A machine-learned model estimated all of the following values to approximate the stated functional; they are not calculations or measurements. Some random noise has been added.

We report the ML-estimated r2SCAN+rVV10 work of separation (relaxed, with the impurity staying on whichever surface gives the lower energy) for a layer of Pt(111) on a substrate of MgO(110) with an amount of O equivalent to 0.62 ML sandwiched between them (remark: this method failed a lab check: a work of adhesion's change between two substrates) as 2.1 J/m^2.
According to ML-estimated DFT-HSE06, the binding energy (positive if they attract) (between neutral defects) for the Pt_i–Sn_Si pair in zinc-blende SiGe (ordered mixed crystal) equals about 0.19 eV.
The ML-estimated DFT-HSE06 functional places the pairing energy (neutral defects, energy cost of separating the pair) for As on Ge's site next to interstitial W in diamond-cubic Ge (Fd-3m) at about 0.23 eV.
At the ML-estimated DFT-HSE06 level, the association energy for neutral pair from neutral constituents (positive if bound) for a Cr–Cu defect pair (Cr_Ge–Cu_Ge) in α-germanium is 0.1 eV.
What does ML-estimated r2SCAN+rVV10 give for the work of separation (relaxed separated slabs minus the joined interface, per unit area, with the impurity on its preferred side) of NiAl(110) bonded to SrO-terminated SrTiO3(001) with O at a dose of 7.7e14 cm^-2 in between (remark: this method failed a lab check: a work of adhesion's change between two substrates)? 1.6 J/m^2.
For the Ir(111)/MoB2(10-14) boundary decorated with a sheet density of 1.1e15 Al atoms per cm² (remark: this method has passed no lab check, and failed one on pairs that react), we find the ML-estimated r2SCAN+rVV10 relaxed work of adhesion to be about 3.3 J/m^2.
Result for the complex formed by gallium on a lattice site and an interstitial copper atom in diamond-cubic Ge, ML-estimated DFT-HSE06 level, binding energy (positive if they attract) (between neutral defects): 0.6 eV.
ML-estimated DFT-HSE06 puts the capture energy (drop in energy on adding one neutral interstitial to the neutral cluster) for the defect in diamond-cubic Ge (Fd-3m) made by adding an interstitial F atom to the vacancy-centred SeV cluster at 1.68 eV.
For the interface between Au(001) and SnO2(100) containing 3.3 atoms/nm² of Al (remark: this method failed a lab check: a work of adhesion's change between two substrates), the ML-estimated r2SCAN+rVV10 relaxed separation energy per unit area is 0.8 J/m^2.
For the interstitial detachment energy (cost of moving the added interstitial far from the cluster, all species neutral) for one Cu atom in an interstitial position bound to the vacancy-dopant cluster N3V in diamond-cubic Ge (Fd-3m), the ML-estimated DFT-HSE06 value is 2.2 eV.
System: an interstitial F atom attached to a complex of one vacancy and two Sn on adjoining lattice sites in germanium (remark: all defects neutral); functional: ML-estimated DFT-HSE06; interstitial trapping energy: 1.85 eV.
In the ML-estimated DFT-HSE06 description of a vacancy of Ge next to O on Si's site in zinc-blende SiGe (F-43m, an ordered alloy), the binding energy of the complex (neutral pair from neutral constituents, energy released on pairing) is 1.19 eV.
